Output of a DFT surrogate:

crystal  symmetry  theory  m_e* [m_e]
C18H9N5  P-1  ML-r²SCAN+rVV10  4.7
Sc4MnSe7  Cm, monoclinic  ML-r²SCAN  0.70
TlY(CO3)2  C2/c  ML-r²SCAN  1.49
KBC9P3F5  P21/c, monoclinic  ML-r²SCAN  2.21
CrTl2LiF6  Fm-3m, cubic  ML-r²SCAN+U  1.53
Si4Bi2H14O  C2/m, monoclinic  ML-r²SCAN+rVV10  0.64
Si12H18W2S4  Fmmm  ML-r²SCAN+rVV10  0.98
PdAgRb2F6  I4/mmm, tetragonal  ML-r²SCAN  1.09
Ga2ZnSe2S2  P-421m, tetragonal  ML-r²SCAN+rVV10  0.208
Ba15SnGe2Bi6  R3c, rhombohedral  ML-r²SCAN+rVV10  0.63
Y3TlK4O8  P3221, trigonal  ML-r²SCAN  0.64
CdBa2S3  Pnma, orthorhombic  ML-r²SCAN+rVV10, without spin-orbit coupling, over all directions  0.45
CoGaF3  Pm-3m, cubic  ML-r²SCAN+U  1.49
Sr5LaSbTeO12  R-3  ML-r²SCAN  0.56
Cd2La2O5  P2/c, monoclinic  ML-r²SCAN+U  0.43
V15TaZn24O64  Cm, monoclinic  ML-r²SCAN  8.8